{"compound": "LiMgSb", "space_group": "No. 62", "method": "ML-r2SCAN meta-GGA", "static dielectric constant": 16.6}
{"compound": "SrCu3P", "space_group": "Imma", "method": "ML-r2SCAN meta-GGA", "formation energy [eV/atom]": -0.41}
{"compound": "bcc Na(100)/monoclinic Ta2O5(100) stack", "method": "ML-r2SCAN+rVV10", "remark": "this method failed a lab check", "work of separation [J/m²]": 0.88}
{"compound": "BNb3O9(10-1)", "space_group": "No. 11", "system": "from the bulk band edges", "method": "ML-HSE06 hybrid DFT", "ionization potential [eV]": 8.56}
{"compound": "Cs3K9ICl3O20", "space_group": "P-4m2", "method": "ML-r2SCAN meta-GGA", "bulk modulus [GPa]": 27.9}
{"compound": "NH4BeF3 (ammonium trifluoroberyllate)", "space_group": "No. 115", "method": "ML-r2SCAN+rVV10", "bulk modulus [GPa]": 47.0}
{"compound": "I4/m Zr5Te4(110) on R-3c LaAlO3(01-12), fit 3", "method": "ML-r2SCAN+rVV10", "remark": "this method failed a lab check", "work of separation [J/m²]": 1.20}
{"compound": "Gd2Ni(SO4)2(TeO3)2", "space_group": "No. 2", "method": "ML-HSE06 hybrid DFT", "predicted band gap [eV]": 5.22}
{"compound": "SrPtAg", "space_group": "No. 5", "method": "ML-r2SCAN meta-GGA", "resistivity at 300 K [μΩ cm]": 18.7}
{"compound": "Ta2FeOSn2", "space_group": "No. 122", "method": "ML-r2SCAN meta-GGA", "electron effective mass [m_e]": 0.68}
{"compound": "Ag2ZnGa", "space_group": "No. 25", "method": "ML-r2SCAN meta-GGA", "predicted band gap [eV]": 0.00}
{"compound": "TaNb2GaN6", "space_group": "No. 1", "method": "ML-r2SCAN meta-GGA", "shear modulus [GPa]": 93}
{"compound": "CuZn", "space_group": "C2/m", "system": "(100) surface", "method": "ML-r2SCAN meta-GGA", "surface energy [J/m2]": 1.29}
{"compound": "AlS (aluminium monosulfide)", "space_group": "No. 12", "system": "(001) face", "method": "ML-r2SCAN+rVV10", "ionization potential [eV]": 6.02}
{"compound": "Ga2Si2O7(100)", "space_group": "No. 12", "system": "from the bulk band edges", "method": "ML-HSE06 hybrid DFT", "ionization potential [eV]": 9.80}
{"compound": "beta-triboron silicide", "system": "Al incorporated on the Si sublattice", "method": "ML-HSE06 hybrid DFT", "remark": "further charges may be stable", "transition level above valence band (0/-1) [eV]": 1.06}
{"compound": "Ca", "space_group": "Im-3m", "system": "dilute Al solute", "method": "ML-r2SCAN meta-GGA", "heat of solution from its element [eV]": 0.03}
{"compound": "Zn(C2H6OS)2(SCBr)2", "space_group": "No. 2", "method": "ML-HSE06 hybrid DFT", "electronic permittivity": 2.96}
{"compound": "Sr3Y2N5", "space_group": "No. 2", "method": "ML-r2SCAN meta-GGA", "remark": "without LO-TO splitting", "highest zone-center phonon [cm-1]": 1325}
{"compound": "Ni2ZrGa", "space_group": "P63/mmc", "method": "ML-r2SCAN meta-GGA", "shear modulus [GPa]": 71}
{"compound": "Sn2S3", "space_group": "P61", "system": "Mg on Sn's site, in the growth that favours it most", "method": "ML-r2SCAN with HSE06 band edges", "remark": "further charges may be stable", "formation energy with Fermi level in mid gap [eV]": 0.78}
{"compound": "Cs4Ca3F10", "space_group": "Cmce", "system": "(111) surface, from the bulk band edges", "method": "ML-HSE06 hybrid DFT", "ionization potential [eV]": 7.77}
{"compound": "FeHfAsO6", "space_group": "No. 60", "method": "ML-HSE06 hybrid DFT", "electronic permittivity": 4.63}
{"compound": "NaCaMn2InPbSe6", "space_group": "P-1", "system": "(010) surface", "method": "ML-r2SCAN meta-GGA", "ionization potential [eV]": 4.96}
{"compound": "Rb2FeCrS4", "space_group": "No. 70", "method": "ML-r2SCAN+rVV10", "electron effective mass [m_e]": 3.5}
{"compound": "a-Ga0.49Zn0.28Sn0.23O1.475", "method": "ML-r2SCAN+rVV10", "remark": "a learned potential made the glass", "density [g/cm³]": 5.74}
{"compound": "a-Ga23Ge27S50", "method": "an ML model of a learned potential", "density [g/cm³]": 3.57}
{"compound": "amorphous Si56Al44 oxynitride with 21% N", "method": "ML-r2SCAN meta-GGA", "remark": "a learned potential made the glass", "predicted gap with tail states [eV]": 3.73}
{"compound": "a-Si–N–H (68 at.% Si, 10 at.% N and 22 at.% H, density 2.312 g/cm³)", "method": "ML-r2SCAN+rVV10", "remark": "a learned potential made the glass", "Young's modulus [GPa]": 104}
{"compound": "fcc Ac(100) on tetragonal InGaP2(112) [zincblende (110)]", "method": "ML-r2SCAN+rVV10 with HSE06 band edges", "remark": "this method failed a lab check", "electron barrier [eV]": 0.82}
{"compound": "SbP", "space_group": "P2/m", "method": "ML-r2SCAN+rVV10", "shear modulus [GPa]": 21.1}
{"compound": "Rb2U3O8(IO3)4", "space_group": "No. 2", "system": "neutral missing O atom, O-rich chemical potentials", "method": "ML-HSE06 hybrid DFT", "formation energy [eV]": 1.22}